Values estimated by a neural network:

TcC₂H in P6₃mc, #186 by ML-r2SCAN+rVV10 -> estimated band-gap energy 0.00 eV
SrCa₂Zn₃Ge₆N₁₂ in P1̄, #2 by ML-r2SCAN -> r2SCAN electronic dielectric constant 5.28
TiO₂–SiO₂ glass (73 mol% TiO₂, 27 mol% SiO₂) by ML-r2SCAN+rVV10 (remark: a learned potential made the glass) -> formation energy relative to the pure elements -3.18 eV/atom
Sn₃Te₆O₁₃ in P2₁/m, #11, (001) slab, from the bulk band edges by ML-r2SCAN+U -> ionization potential (IP) 5.19 eV
Ge3S5 in C2221, S vacancy by ML-r2SCAN+rVV10 with HSE06 band edges (remark: further charges may be stable) -> E(0/-) - E_VBM 2.10 eV
amorphous Te40Si13S47 by ML-r2SCAN+D3 (remark: a learned potential made the glass) -> estimated band gap excluding tail states 1.37 eV
AgIn₅Se₈ (silver indium selenide) in P4̄2m, #111, strontium at the silver position (Sr_Ag) by ML-r2SCAN+rVV10 with HSE06 band edges (remark: further charges may be stable) -> E(+/0) - E_VBM 1.15 eV
Sc3BeCuSeS5 in P21 by ML-r2SCAN -> direction-averaged phonon thermal conductivity of the isotopically pure crystal at 300 K from the Boltzmann transport equation with r2SCAN 2.60 W m⁻¹ K⁻¹
Li2In2Te3S in C2 by ML-r2SCAN and r2SCAN+rVV10 -> ε_s 9.1
intermetallic NbAl₁₂ in R3̄, #148, (022̄1) slab by ML-PBEsol -> workfunction 4.17 eV
RaCr₂O₆ (radium chromium oxide) in Cmcm, #63 by ML-r2SCAN+U -> average electron effective mass 8.7 m_e
BiAl(PO₄)₂ in C2/m, #12, (100) slab, from the bulk band edges by ML-HSE06 -> ionization potential (IP) 9.38 eV
Mg₃P₂ (magnesium phosphide) in P31m, #157 by ML-PBEsol -> estimated band-gap energy 1.44 eV
RbH(100) (Fm3̄m)/GaN(100) (F4̄3m), fit 2 by ML-r2SCAN+rVV10 with HSE06 band edges -> valence-band offset (RbH minus GaN) -1.49 eV
Li-doped Co at 600 K by ML-r2SCAN -> free energy of grain boundary segregation -0.24 eV
LaMgB₃O₇ in Cmme, #67, (201) slab by ML-r2SCAN -> ionization potential (IP) 6.48 eV